formula; symmetry; method; interband ε2 (0.5 eV)
tetragonal MoNbRhIr; No. 119; ML-r2SCAN; 33.2
trigonal Ag₅NiSn₂; No. 165; ML-r2SCAN; 76
cubic BiInSn₆Te₈; No. 225; ML-r2SCAN+rVV10; 30.3
BaAc2AgRu; P4/mmm; ML-r2SCAN; 46
tetragonal La₂CuZn₄Sc₃; No. 115; ML-r2SCAN; 69
orthorhombic Ti₂V₂Ga₃; No. 65; ML-r2SCAN; 59
rhombohedral Fe₂ZnGa₂; No. 148; ML-r2SCAN; 49
tetragonal Ho₄Re₂Ni₆BO₁₂; No. 139; ML-r2SCAN; 9.8
HfIr2Si2; P4/nmm; ML-r2SCAN; 37.1
Mg4ZnCa4; P2/c; ML-r2SCAN; 97
orthorhombic BNb₅Rh₆; No. 71; ML-r2SCAN; 86
tetragonal Y₂FePd₃Ga₄; No. 115; ML-r2SCAN; 89
triclinic BaSr₁₆In₇Cu₅Au₃₅; No. 2; ML-r2SCAN; 86
tetragonal CoNi₄Zn₂Ge; No. 123; ML-r2SCAN; 54
orthorhombic Y₄HCTe; No. 63; ML-r2SCAN; 35.2
Ca2Ag4ZnMn3; P-4m2; ML-r2SCAN; 86